{"compound": "NBr(11-1) slab", "space_group": "C2/c", "method": "ML-r²SCAN+rVV10", "ionization energy [eV]": 6.8}
{"compound": "PuTl2Br2Cl4", "space_group": "C2/m", "method": "ML-r²SCAN+rVV10", "effective mass of holes [mₑ]": 2.6}
{"compound": "Cu2MoTe4", "space_group": "I-42m", "method": "ML-hybrid DFT (HSE06)", "electronic dielectric constant": 11}
{"compound": "ZnAlBO3F2", "space_group": "P63/m", "system": "O-on-F antisite defect (O_F)", "method": "ML-r²SCAN with HSE06 band edges", "remark": "further charges may be stable", "(0/1−) level relative to the valence band maximum [eV]": 2.8}
{"compound": "Cu2ZnCl4", "space_group": "I-42m", "system": "(100) surface", "method": "ML-DFT (r2SCAN)", "ionization energy [eV]": 5.6}
{"compound": "amorphous Co91B9", "method": "ML-DFT (r2SCAN)", "remark": "a learned potential made the glass; the modulus is about 15% above a fully relaxed glass's", "E [GPa]": 159}
{"compound": "a-Al0.55Mg0.16Zr0.15Si0.14OxNy (N/(N+O) = 0.15)", "method": "ML-DFT (r2SCAN)", "remark": "a learned potential made the glass", "dielectric constant κ (static)": 11}
{"compound": "Al3Cs4Ge3O12Cl", "space_group": "P-43n", "method": "ML-hybrid DFT (HSE06)", "electronic dielectric constant": 2.5}
{"compound": "InP/CdS0.875Se0.125 heterojunction (substrate: ZnS0.3125Te0.6875(001))", "method": "ML-HSE06 with spin–orbit coupling", "remark": "this method failed a lab check", "valence band step from CdS0.875Se0.125 to InP [eV]": 0.8}
{"compound": "C7H4FeN3O2S2(1-11) slab", "space_group": "P-1", "system": "from the bulk band edges", "method": "ML-hybrid DFT (HSE06)", "ionization energy [eV]": 6.6}
{"compound": "amorphous B6Fe85Hf9 alloy", "method": "ML-DFT (r2SCAN)", "remark": "a learned potential made the glass; the modulus is about 15% above a fully relaxed glass's", "E [GPa]": 140}
{"compound": "Fe (110) bonded to ZrO2 (001) (tetragonal zirconia type)", "method": "ML-r²SCAN+rVV10 with HSE06 band edges", "barrier height Φ_Bn [eV]": 1.3}